Estimates, from a fitted model

# ML-estimated C12 [GPa]; ML-estimated atomic volume Ω [Å³/atom]; ML-estimated bulk modulus [GPa]
Ag0.2Na0.8F (Fm-3m, No. 225) | 32.7 13.25 51
K1 Lu10 | 26.3 30.8 39.4
Ba2 Sn1 | 14.7 43.5 21.6
Ga1 Si1 | 42.0 19.12 73
Hf0.88Y0.12O1.909 | 140 11.71 189
Na3HgI5 | 9.9 37.8 12.6
Nb0.21Mo0.79 | 154 15.97 245
InH3 | 10.3 14.14 16.4
Mg3Ga2Ge3O12 (Ia-3d) | 109 10.29 155
Ca1 Cu1 N2 O8 Pt1 | 38.9 12.99 48.4
N4 Nd1 Tm3 | 86 14.55 175
Fe8 Hf3 Nb1 | 106 14.11 183
TiC0.182O0.728 | 121 10.30 221
Au1 F11 Ir2 Pd1 | 24.9 14.08 34.7
PrS0.4Se0.6Cl | 39.5 25.2 61
Co2 V1 | 151 11.61 214